Surrogate-model predictions for known or invented materials.

Calculations on BaO6RbTaTi (P6_3/mmc) with ML-r2SCAN, of the electrons alone, at long wavelengths yield an index of refraction of 2.18.